ML-r²SCAN predicts that the (11-23) surface of Ba2ThAl6Si2Pt (R-3m) has an adsorption energy of H by r2SCAN of -0.55 eV.

ML-r2SCAN+rVV10 predicts that ScAg5Br5Cl5 (No. 63) has a bulk modulus of 35.4 GPa.

ML-r2SCAN+rVV10 gives orthorhombic InPO4(011) on trigonal SnS2(0001) (remark: this method failed a lab check) a work of separation of 0.24 J/m².

ML-r2SCAN+U gives NiGeF4 (Pmn21) (at 300 K) an isotopically pure lattice thermal conductivity of 2.38 W/(m K).

ML-r2SCAN+rVV10 gives amorphous Ni55Si37B8 oxynitride with 25% N (remark: a learned potential made the glass) a density of 3.76 g/cm³.

ML-r2SCAN+rVV10 gives amorphous Al60Zn30N10 oxynitride with 29% N (remark: a learned potential made the glass) a formation energy of -2.14 eV/atom.

ML-r2SCAN on a learned potential's paths predicts that Vac_{La} migration in La4C5 (No. 55) (path: the easiest) has a migration barrier of 1.22 eV.

ML-r2SCAN+rVV10 with HSE06 band edges predicts that an In(001) contact to 1L MoSe2 (remark: this method failed a lab check) has an electron barrier of 0.53 eV.